Rough figures, taken from calculations and perturbed at random.

Approximate r2SCAN upper bound on the 3D migration barrier for V_Ta-mediated Ti_Ta diffusion in TaN (tantalum nitride) (P-6m2, WC-type): 4.31 eV.
We report the approximate r2SCAN upper bound on the 3D migration barrier for iron diffusing interstitially in Al2O3 (aluminum oxide) (C2/m, θ-phase, q = +1, unpaired electrons: 3) as 2.19 eV.
The approximate r2SCAN upper bound on the 3D migration barrier for tin diffusing interstitially in ZrSiO4 (I41/amd, zircon-type, q = 0) is 2.0 eV.
As for sulfur diffusing interstitially in GeO2 (P42/mnm, rutile, q = 0), the upper bound on the 3D migration barrier with approximate r2SCAN comes out at 1.43 eV.
Note that the approximate r2SCAN upper bound on the migration barrier in the (0 0 1) plane for Hf migration by the vacancy mechanism in Ga2O3 (C2/m, β-phase, on Ga's site, paired with a vacancy of Ga, charge -2) (remark: r2SCAN's barrier changed by -0.35 eV from the smaller supercell to the larger, so it may not be converged in the cell's size) is 3.33 eV.
With approximate r2SCAN, the upper bound on the 3D migration barrier for silver diffusing interstitially in HfO2 (hafnium oxide) (Pca21, polar orthorhombic, q = +1) is about 2.50 eV.
